Estimated by a model fitted to DFT

Crystal, Functional, Remark, Work of separation W_sep [J/m²]
P63/mmc Nb2GaC(0001) on Cmcm Fe3Al2Si4(001), ML-estimated r2SCAN+rVV10, -, 4.6
P6/mmm NbB2(0001) on Fm-3m ScSe(100), ML-estimated r2SCAN+rVV10, -, 2.8
LaPd3(110) deposited on hexagonal CdS(11-20), ML-estimated r2SCAN+rVV10, this method failed a lab check: work of separation, 1.6
Pm-3m TiRu(100) on P63mc GaN(10-10), ML-estimated r2SCAN+rVV10, this method failed a lab check: work of separation, 3
Gd2BiO2(101) deposited on IrF3(01-12), ML-estimated r2SCAN+rVV10, this method failed a lab check: work of separation, 2.7
Os(0001)/Nb2C(01−11), ML-estimated r2SCAN+rVV10, "this method has passed no lab check, and failed one on pairs that react", 4.8
WN(10-10) deposited on NiS(02-21), ML-estimated r2SCAN+rVV10, -, 0.8
V(110) on CaWO4(001) (scheelite structure), ML-estimated r2SCAN+rVV10, this method failed a lab check: a work of adhesion's change between two substrates, 2.2